Machine-learning estimates, not calculations

ML-r2SCAN+rVV10 run on Pmmn CuTe(001) on I41/amd Sn(100) finished: ideal work of separation (W_sep) = 0.39 J m⁻²
ML-r2SCAN+rVV10 run on Zr3Si(100)/InI(010) (remark: this method failed a lab check: work of separation) finished: ideal work of separation (W_sep) = 1.6 J m⁻²
ML-r2SCAN+rVV10 run on Tl(0001) coating on VC(110) (rock salt structure) (remark: this method has passed no lab check, and failed one on pairs that react) finished: separation work = 1.83 J m⁻²
ML-r2SCAN+rVV10 run on Fe(100)/Ag(111) finished: ideal work of separation (W_sep) = 2.36 J m⁻²
ML-r2SCAN+rVV10 run on YBO3(100)/CaMg2N2(10-11) finished: ideal work of separation (W_sep) = 1.31 J m⁻²
ML-r2SCAN+rVV10 run on TiGe2(010)/B13C2(01-12) finished: ideal work of separation (W_sep) = 2.93 J m⁻²
ML-r2SCAN+rVV10 run on YGa2(10-11)/PtSn(10-10) finished: ideal work of separation (W_sep) = 1.85 J m⁻²
ML-r2SCAN+rVV10 run on Mo(110) on TaB(101) (CrB structure) (remark: this method has passed no lab check, and failed one on pairs that react) finished: separation work = 4.64 J m⁻²
ML-r2SCAN+rVV10 run on TiSi(110)/cubic BN(110) (remark: this method failed a lab check: work of separation) finished: ideal work of separation (W_sep) = 1.69 J m⁻²
ML-r2SCAN+rVV10 run on Ti3AlC(111)/K2O(111) (remark: this method failed a lab check: work of separation) finished: ideal work of separation (W_sep) = 0.68 J m⁻²
ML-r2SCAN+rVV10 run on Pt3Ge(112)/Sr2NBr(10-14) (remark: this method failed a lab check: work of separation) finished: ideal work of separation (W_sep) = 1.45 J m⁻²
ML-r2SCAN+rVV10 run on Ta2GaC(0001)/Cu2MgSiSe4(010) (remark: this method failed a lab check: work of separation) finished: ideal work of separation (W_sep) = 2.39 J m⁻²
ML-r2SCAN+rVV10 run on Pnma Mg2SiO4(100) on P4/nmm BiOF(001) finished: ideal work of separation (W_sep) = 0.82 J m⁻²
ML-r2SCAN+rVV10 run on MnGa(001)/ScNiSb(100) (remark: this method failed a lab check: work of separation) finished: ideal work of separation (W_sep) = 2.66 J m⁻²
ML-r2SCAN+rVV10 run on BaS(100)/Ca3BiN(100) finished: ideal work of separation (W_sep) = 0.7 J m⁻²
ML-r2SCAN+rVV10 run on Nb(111)/ZrRu(111) finished: ideal work of separation (W_sep) = 6.2 J m⁻²
ML-r2SCAN+rVV10 run on TiSi2(111) (Fddd)/Bi2Al4O9(010) (remark: this method failed a lab check: work of separation) finished: ideal work of separation (W_sep) = 0.71 J m⁻²
ML-r2SCAN+rVV10 run on NdCd(100)/ZnO(11-20) (remark: this method failed a lab check: work of separation) finished: ideal work of separation (W_sep) = 3.37 J m⁻²
ML-r2SCAN+rVV10 run on P4/mmm MnIr(112) on I41/amd TiO2(101) (remark: this method failed a lab check: work of separation) finished: ideal work of separation (W_sep) = 1.66 J m⁻²
ML-r2SCAN+rVV10 run on Pd3S(001)/cubic NbN(100) finished: ideal work of separation (W_sep) = 1.87 J m⁻²
ML-r2SCAN+rVV10 run on Nb2GaC(0001)/Ba3Nb2O8(0001) (remark: this method failed a lab check: work of separation) finished: ideal work of separation (W_sep) = 1.42 J m⁻²
ML-r2SCAN+rVV10 run on NiAl(110) coating on HfGeO4(112) (scheelite structure) (remark: this method failed a lab check: a work of adhesion's change between two substrates) finished: separation work = 1.66 J m⁻²
ML-r2SCAN+rVV10 run on RuAl(111)/V(100) finished: ideal work of separation (W_sep) = 5.82 J m⁻²
ML-r2SCAN+rVV10 run on P42/mnm MoO2(101) on Cm AlGa3N4(010) [wurtzite (11-20)] (remark: this method failed a lab check: work of separation) finished: ideal work of separation (W_sep) = 2.71 J m⁻²